Output of a DFT surrogate for possibly hypothetical materials (not first-principles results)

Ag2MgGeSe4 in I-4, No. 82, Sn substituting for Ge (Sn_Ge) | an ML model of the study of a defect (r2SCAN+rVV10, against HSE06's band edges) (remark: further charges may be stable) | mid-gap defect formation energy in the most favourable chemical-potential limit 0.13 eV
Tb2Y3MgInSe10 in Cc, N on Se's site | an ML model of the study of a defect (r2SCAN, against HSE06's band edges) (remark: further charges may be stable) | mid-gap defect formation energy in the most favourable chemical-potential limit 2.13 eV
strontium yttrium gold selenide (SrYAuSe3) in Cmcm, No. 63, H in an interstitial position (H_i) | an ML model of the study of a defect (r2SCAN+rVV10, against HSE06's band edges) (remark: further charges may be stable) | mid-gap defect formation energy in the most favourable chemical-potential limit 1.94 eV
cadmium magnesium selenide (CdMg2Se3) in Fdd2, No. 43, Mg vacancy defect (Vac_Mg), in the growth environment that most promotes this defect | ML-r2SCAN with HSE06 band edges (remark: further charges may be stable) | formation energy (E_F = E_g/2) 1.81 eV
SrAg2SiSe4 in C2, No. 5, N substituting for Se (N_Se), in the growth environment that most promotes this defect | ML-r2SCAN with HSE06 band edges (remark: further charges may be stable) | formation energy (E_F = E_g/2) 2.09 eV
Zn8TeS7 in F-43m, No. 216, S-on-Zn antisite defect (S_Zn), in the growth environment that most promotes this defect | ML-r2SCAN with HSE06 band edges (remark: further charges may be stable) | formation energy (E_F = E_g/2) 3.06 eV
strontium indium oxide (Sr2In2O5) in Ima2, No. 46, N substituting for O (N_O), in the growth environment that most promotes this defect | ML-r2SCAN with HSE06 band edges (remark: further charges may be stable) | formation energy (E_F = E_g/2) 2.56 eV
LaGa2P3 in Cmc21, Ga vacancy, in the growth that favours it most | ML-r2SCAN with HSE06 band edges (remark: further charges may be stable) | formation energy (E_F = E_g/2) 2.03 eV
In4GeS4 in Pa-3, No. 205, N substituting for S (N_S) | an ML model of the study of a defect (r2SCAN, against HSE06's band edges) (remark: further charges may be stable) | mid-gap defect formation energy in the most favourable chemical-potential limit 2.60 eV
GeO2 in P3121, Si on Ge's site, in the growth that favours it most | ML-r2SCAN with HSE06 band edges (remark: further charges may be stable) | formation energy (E_F = E_g/2) 0.00 eV
Sr2B2O5 in Cmce, No. 64, Ag in an interstitial position (Ag_i) | an ML model of the study of a defect (r2SCAN, against HSE06's band edges) (remark: further charges may be stable) | mid-gap defect formation energy in the most favourable chemical-potential limit 2.46 eV
gold iridium selenide (AuIrSe2) in R-3m, No. 166, H in an interstitial position (H_i) | an ML model of the study of a defect (r2SCAN+rVV10, against HSE06's band edges) (remark: further charges may be stable) | mid-gap defect formation energy in the most favourable chemical-potential limit 1.65 eV